Surrogate-model predictions

crystal & functional & remark & work of separation (WoS) [J/m²] \\
\hline
YRh2(111) [Fd-3m] on top of MoTe2(0001) [P6_3/mmc] & estimated r²SCAN+rVV10 & this method failed a lab check: work of separation & 1.54 \\
ScPt(111) [Pm-3m] on top of Ba2NF(10-14) [R-3m] & estimated r²SCAN+rVV10 & this method failed a lab check: work of separation & 1.61 \\
Cu2ZnGeS4(110) [I-42m] on top of GeTe(110) [Fm-3m] & estimated r²SCAN+rVV10 & - & 0.58 \\
Pd3S(001) [Cmcm] on top of BaMoO4(101) [I4_1/a] & estimated r²SCAN+rVV10 & this method failed a lab check: work of separation & 0.79 \\